# Machine-learning estimates for real and hypothetical materials (not first-principles results)

Formula & Symmetry & Case & Theory & Remark & Result \\
\hline
P63/mmc Co(0001) on P4/nmm TmOI(001) & - & - & ML-r2SCAN+rVV10 with HSE06 band edges & this method failed a lab check; 4f levels left out & n-SBH 1.0 eV \\
YBiTe3 & R-3m & - & ML-r2SCAN+rVV10 & - & rigidity modulus 17 GPa \\
rhombohedral ScAl(BO3)2 & No. 148 & temperature: 300 & ML-r2SCAN & - & directionally averaged lattice thermal conductivity κ_l at 300 K for a monoisotopic composition (Peierls–Boltzmann equation, r2SCAN) 22 W/m·K \\
trigonal Sr2Y12InGa2Si5 & No. 156 & - & ML-HSE06 & - & estimated E_gap 0.0 eV \\
monoclinic Fr3NaLa4F16(10-1) surface & No. 6 & - & ML-r2SCAN & - & ionisation energy 7.4 eV \\
monoclinic Ba2ScPaO6 & No. 12 & - & ML-HSE06 & - & estimated E_gap 5.2 eV \\
orthorhombic ordered Hf0.5Ti0.5O2 & No. 65 & - & ML-HSE06 & - & high-frequency relative permittivity 5.0 \\
tetragonal Rb2Mo4O13 & No. 81 & - & ML-r2SCAN & - & rigidity modulus 12 GPa \\
Fd-3m ScNi2(100) on P-3m1 La2O2S(01-11) & - & - & ML-r2SCAN+rVV10 & this method failed a lab check & separation work 1.6 J/m2 \\
amorphous S0.7Ga0.19Sb0.11 & - & - & ML-r2SCAN with HSE06's shift & a learned potential made the glass; this method failed a lab check & estimated Tauc gap 1.8 eV \\
interface of β-Al0.75Ga1.25O3 with β-Al0.75In0.5Ga0.75O3, coherently strained to (010)-oriented β-Al0.25Ga1.75O3 & - & - & an ML model of a dielectric-dependent hybrid+SOC & this method failed a lab check & valence band discontinuity ΔE_v (positive if higher in β-Al0.75Ga1.25O3) 0.0 eV \\
monolayer Bi2Te3 on a TiSe2 electrode & - & - & ML-r2SCAN+rVV10 & - & unrelaxed work of separation W_sep 0.3 J/m2 \\